Estimates from a network trained on simulations for possibly hypothetical materials.

We ran ML-r2SCAN on PrMnSn in P-62m and found that its bulk over shear modulus is 1.54.